Learned estimates of DFT results for known or invented materials (not calculations).

We ran ML-r²SCAN on Ti3Zn (Pmmn, no. 59) and found that its A^U is 0.30.

We ran ML-r²SCAN on Pt6Zn2Si (P-62m, no. 189) and found that its A^U is 1.70.

When Sr2Ga3Pt (Cm, no. 8) is calculated with ML-r²SCAN, the A^U is 0.64.

We ran ML-r²SCAN on CaPdGeN (P4/nmm, no. 129) and found that its A^U is 0.47.

When GeW17Se36 (P-6m2, no. 187) is calculated with ML-r²SCAN+rVV10, the A^U is 4.6.

We ran ML-r²SCAN on HfTa2Pd4As4 (Pm, no. 6) and found that its A^U is 0.32.

We ran ML-r²SCAN on BaGa2Si4 (Fddd) and found that its A^U is 0.36.

When Ta5Nb4Cr (P4/mmm, no. 123) is calculated with ML-r²SCAN, the A^U is 0.163.

When W2NiRhB2 (Pmn21, no. 31) is calculated with ML-r²SCAN, the A^U is 0.227.

When NbRu2As (P21/c, no. 14) is calculated with ML-r²SCAN, the A^U is 0.228.

When BiIr2Te3 (P-3m1, no. 164) is calculated with ML-r²SCAN, the A^U is 1.62.

When Y3Cu2VIn3 (P-62m, no. 189) is calculated with ML-r²SCAN, the A^U is 0.83.

When Hf2GePd3Al2 (P3m1, no. 156) is calculated with ML-r²SCAN, the A^U is 0.095.

When Mg2In18Cu4Au3 (I-4m2, no. 119) is calculated with ML-r²SCAN, the A^U is 0.149.

When PtVO3 (P21/c, no. 14) is calculated with ML-r²SCAN+U, the A^U is 0.69.

We ran ML-r²SCAN on Sr3Zr8 (Immm) and found that its A^U is 0.67.

We ran ML-r²SCAN on CsZr8Ru8Se18 (Pmm2, no. 25) and found that its A^U is 2.22.

We ran ML-r²SCAN on TbAu2Zn2 (P4/nmm, no. 129) and found that its A^U is 2.23.

We ran ML-r²SCAN on La3VTiS7 (I-42m) and found that its A^U is 0.29.

We ran ML-r²SCAN+rVV10 on C8H14Br4OAs (P-1, no. 2) and found that its A^U is 1.79.

When SrAl4Si2O10(OH)2 (Cc) is calculated with ML-r²SCAN, the A^U is 0.49.

When ScAg2Sn (P4/nmm) is calculated with ML-r²SCAN, the A^U is 1.18.

We ran ML-r²SCAN+U on AgW(PO4)2 (C2/m, no. 12) and found that its A^U is 3.1.

When GaSnBi3TeS6 (P21/m, no. 11) is calculated with ML-r²SCAN+rVV10, the A^U is 2.47.

We ran ML-r²SCAN on CaY2Mg6 (P4/nbm) and found that its A^U is 3.2.

When PtHfO4 (I41md) is calculated with ML-r²SCAN, the A^U is 2.9.

When Sr3Mg9Mn2Pt4 (R3, no. 146) is calculated with ML-r²SCAN, the A^U is 0.249.

When N8F9BrO2 (I-4m2) is calculated with ML-r²SCAN+rVV10, the A^U is 1.25.

We ran ML-r²SCAN+rVV10 on Na3Ca3GaAs4 (Pm, no. 6) and found that its A^U is 0.34.

When Lu3Si2O8Cl (C2/c, no. 15) is calculated with ML-r²SCAN, the A^U is 0.35.

We ran ML-r²SCAN on CdNi2As2 (P2221) and found that its A^U is 0.268.

When CsZnPbSb (C2221) is calculated with ML-r²SCAN, the A^U is 0.55.